Surrogate-model predictions

ML-predicted r2SCAN+rVV10 gives the TiTe2 (0001) (P-3m1)/AuSn (10-11) (P6_3/mmc) interface a work per unit area to separate the interface into two free surfaces of 0.7 J m⁻².